Estimated by a model fitted to DFT

P-62m Pt2Ge(10-10) on Pm-3m AuZn(110) was studied in ML-predicted r2SCAN+rVV10, where its work of separation equals 2.72 J m⁻².

a film of MgAg (100) on monoclinic BiVO₄ (010) was studied in ML-predicted r2SCAN+rVV10 (remark: this method failed a lab check: work of separation), where its work of separation equals 1.71 J m⁻².

Within ML-predicted r2SCAN+rVV10, a film of Ti₆Ge₅ (010) on PtGe (001) is found to have a work of separation of 2.81 J m⁻².

Within ML-predicted r2SCAN+rVV10, CuZn (110) bonded to Ti-terminated 312 MAX-type Ti₃AlC₂ (0001) (remark: this method has passed no lab check, and failed one on pairs that react) is found to have a work of separation of 3.8 J m⁻².

I41/amd Sn(101) on P4/mmm FePt(100) was studied in ML-predicted r2SCAN+rVV10, where its work of separation equals 3.38 J m⁻².

I4/mmm Mn2Au(001) on Imm2 Cu2SnTe3(010) was studied in ML-predicted r2SCAN+rVV10, where its work of separation equals 1.82 J m⁻².

Within ML-predicted r2SCAN+rVV10, Ir (111) bonded to B-terminated aluminium diboride-type ZrB₂ (0001) (remark: this method has passed no lab check, and failed one on pairs that react) is found to have a work of separation of 5.03 J m⁻².

a film of Ni₃S₂ (011̄2) on Ti (101̄1) was studied in ML-predicted r2SCAN+rVV10, where its work of separation equals 4.25 J m⁻².